ML-r2SCAN+rVV10 with HSE06 band edges predicts that a tetragonal BiOI(001)/tetragonal CuGaS2(110) heterostructure has a ΔEv (BiOI relative to CuGaS2) of -1.11 eV. an ML model of a learned potential gives amorphous Se52Ge36Sb12 a dens. of 4.78 g cm⁻³. ML-r2SCAN meta-GGA predicts that the (110) surface of NaAlO2 (space group I-42d) has a surface energy per unit area of 1.51 J/m^2. ML-r2SCAN+rVV10 gives the Ga2O3(010) (β-gallia type)/TiAl(101) interface (remark: this method failed a lab check) an ideal work of separation of 3.01 J/m^2. ML-r2SCAN+rVV10 gives C15H14N2O3 (space group C2/c, No. 15) a formation energy from the elements of -0.18 eV per atom. ML-r2SCAN meta-GGA gives the (10-1) surface of Mg23PtSe24 (space group P-1) an E_vac − E_VBM of 4.80 eV. ML-r2SCAN with HSE06 band edges gives the CoAl/O-terminated diamond(001) interface (remark: this method failed a lab check) an electron Schottky barrier of 3.42 eV. ML-HSE06 hybrid DFT gives Co3Mn3Pu2Y4S12O6 (space group P-1, No. 2) a formation energy from the elements of -2.02 eV per atom.